Properties predicted by machine learning for possibly hypothetical materials (not calculations)

We ran ML-r2SCAN+rVV10 with HSE06 band edges on Ir(111) on SrMoO4(112) (scheelite structure) and found that its Schottky barrier height for electrons is 1.6 eV.
We ran ML-r2SCAN+rVV10 on the (010) surface of Zr3ThAs4 in Cmmm and found that its surface formation energy is 1.0 J/m2.
We ran ML-r2SCAN on OsB2/diamond(001) and found that its interface energy E_int is 4.2 J/m2.
We ran ML-r2SCAN on Ba2SrSeO6 in Fm-3m (remark: without LO-TO splitting) and found that its highest optical phonon frequency at Γ is 730 cm^-1.
We ran ML-r2SCAN+rVV10 on the Pt(110)/BiOBr monolayer contact and found that its unrelaxed work of separation W_sep is 0.7 J/m2.
We ran ML-HSE06 on a Si-on-Ba antisite defect (Si_Ba) in BaSiP2 in C2/c (remark: further charges may be stable) and found that its transition level ε(0/+) measured from the VBM is 0.6 eV.
We ran ML-r2SCAN+rVV10 on a-HfO2–TiO2–Na2O (70.3 mol% HfO2, 21.6 mol% TiO2, 8.1 mol% Na2O) (remark: a learned potential made the glass) and found that its ΔE_f is -3.5 eV per atom.
We ran ML-r2SCAN on YTa16AgGe3 in Cm and found that its formation energy from the elements is -0.1 eV per atom.
We ran ML-r2SCAN, quasi-harmonic to first order on Y3PbC in Pm-3m and found that its mean linear thermal expansion coefficient at room temperature from r2SCAN is 9 ppm/°C.
We ran ML-r2SCAN+rVV10 on monolayer PdS2 on Ga(010) and found that its unrelaxed work of separation W_sep is 1.3 J/m2.
We ran ML-r2SCAN with HSE06 band edges on a Tl-on-Lu antisite defect (Tl_Lu) in Lu5TlS9 in P-1 (remark: further charges may be stable) and found that its transition level ε(−/0) measured from the VBM is 1.3 eV.
We ran ML-r2SCAN+rVV10 on RbCrP2Se5S2 in C2 and found that its electron effective mass is 2.6 m0.